Machine-learning estimates, not calculations

wurtzite AlN in P63mc, C on N's site next to Re on Al's site / ML-estimated HSE06 (remark: shallow levels aren't counted) / +1/0 level relative to the VBM 3.07 eV
monoclinic ZrO2, P_O-Te_O complex / ML-HSE06 (remark: shallow levels aren't counted) / transition level above valence band (+8/+7) 0.24 eV
monoclinic HfO2, nearest-neighbor pair of a missing O atom and Br on the O site / ML-HSE06 (remark: shallow levels aren't counted) / ε(+3/+2) − E_V 3.72 eV
bixbyite In2O3, Mg at a site normally held by In and the Fe_i defect side by side / ML-predicted HSE06 (remark: shallow levels aren't counted) / ε(+2/+1) − E_V 1.37 eV
zinc-blende GaAs, vacant Ga site in the first coordination shell of one Re atom in place of a host Ga atom / ML-predicted HSE06 (remark: shallow levels aren't counted) / transition level for -2/-3 relative to the VBM 1.31 eV
cubic ZnSe, interstitial Cl next to interstitial Fe / surrogate HSE06 (remark: shallow levels aren't counted) / transition level for 0/-1 relative to the VBM 2.02 eV
α-Al2O3 in R-3c, Ca on the Al site paired with a Be_i interstitial / ML-predicted HSE06 (remark: shallow levels aren't counted) / thermodynamic +2/+1 level above the valence band 0.28 eV
bixbyite Y2O3, Ta on Y's site next to Zn on Y's site / ML-predicted HSE06 (remark: shallow levels aren't counted) / energy of the +1/0 transition above the valence band top 4.68 eV
4H-SiC in P63mc, boron at a carbon site next to fluorine substituting for carbon / estimated HSE06 (remark: shallow levels aren't counted) / ε(+2/0) above the valence band maximum 1.41 eV
HfZrO4 in Pc, Be on Hf's site next to Te on O's site, an ordered alloy / surrogate HSE06 (remark: shallow levels aren't counted) / (+2/0) level measured from the valence band maximum 2.02 eV
C in Fd-3m, Co at an interstitial site immediately neighbouring the Na interstitial / surrogate HSE06 (remark: shallow levels aren't counted) / thermodynamic 0/-1 level above the valence band 5.22 eV
wurtzite BeO, substitutional scandium on the beryllium sublattice next to an extra, interstitial hydrogen atom / estimated HSE06 (remark: shallow levels aren't counted) / energy of the +2/0 transition above the valence band top 4.17 eV
β-Ga2O3, substitutional Mo on the Ga site paired with a single Co interstitial at nearest-neighbour distance / ML-estimated HSE06 (remark: shallow levels aren't counted) / +4/+3 level relative to the VBM 1.56 eV
h-BN in P63/mmc, Na-on-B substitution and a single N vacancy side by side / ML-HSE06 (remark: shallow levels aren't counted) / location of ε(0/-1) above the valence band edge 1.83 eV
Cu2O in Pn-3m, C_O-Ti_Cu pair / estimated HSE06 (remark: shallow levels aren't counted) / 0/-1 level relative to the VBM 1.21 eV
rutile SnO2 in P42/mnm, complex of Si at an O site and an extra, interstitial H atom / estimated HSE06 (remark: shallow levels aren't counted) / transition level above valence band (+1/0) 2.06 eV
α-quartz SiO2, Br-on-O substitution directly beside an extra F atom between lattice sites / estimated HSE06 (remark: shallow levels aren't counted) / ε(+1/0) above the valence band maximum 0.67 eV
bulk 2H-MoS2, hydrogen interstitial beside iron at a molybdenum site / ML-predicted HSE06 (remark: shallow levels aren't counted) / 0/-1 level, VBM-referenced 1.22 eV
hexagonal La2O3 in P-3m1, nearest-neighbour configuration of one Br atom in place of a host O atom and N occupying one O site / ML-predicted HSE06 (remark: shallow levels aren't counted) / ε(+2/+1) referenced to the valence band edge 2.03 eV
anatase TiO2, nearest-neighbor pair of interstitial Co and a Mg_Ti substitution / ML-estimated HSE06 (remark: shallow levels aren't counted) / transition level above valence band (+3/+1) 0.88 eV
bulk 2H-WS2, nearest-neighbour configuration of the S vacancy and Cd occupying one W site / estimated HSE06 (remark: shallow levels aren't counted) / transition level above valence band (-2/-3) 1.42 eV
β-Si3N4 in P63/m, Na on Si's site next to interstitial C / ML-predicted HSE06 (remark: shallow levels aren't counted) / transition level for -3/-4 relative to the VBM 5.42 eV
wurtzite ZnO in P63mc, silver substituting for zinc next to an iodine atom occupying an oxygen site / ML-predicted HSE06 (remark: shallow levels aren't counted) / +1/0 ionization level above the VBM 0.98 eV
InGaZnO4 in P2/m, B on Zn's site next to Fe on Ga's site, an ordered alloy / ML-estimated HSE06 (remark: shallow levels aren't counted) / E(+1/0) − E_VBM 2.3 eV
tetragonal SrTiO3, Ni at a site normally held by Ti and Y on the Ti sublattice side by side / ML-HSE06 (remark: shallow levels aren't counted) / -2/-3 level relative to the VBM 1.18 eV
zinc-blende BAs, first-neighbour pair formed by a single Ga atom replacing B and a single B interstitial / ML-predicted HSE06 (remark: shallow levels aren't counted) / transition level above valence band (+1/0) 1.11 eV
wurtzite GaN, carbon atom at an interstitial site paired with a lithium interstitial / ML-HSE06 (remark: shallow levels aren't counted) / (+3/+2) level measured from the valence band maximum 0.63 eV
diamond cubic Si in Fd-3m, Au on Si's site next to Pd on Si's site / ML-estimated HSE06 (remark: shallow levels aren't counted) / (+1/0) level measured from the valence band maximum 0.33 eV
SiGe, ordered as zinc blende (the real alloy is random), empty Si lattice site paired with the N_i defect at nearest-neighbour distance / surrogate HSE06 (remark: shallow levels aren't counted) / -1/-2 level, VBM-referenced 0.98 eV
Si2N2O in Cmc21, V_N-Be_i complex / ML-estimated HSE06 (remark: shallow levels aren't counted) / +3/+1 level relative to the VBM 0.7 eV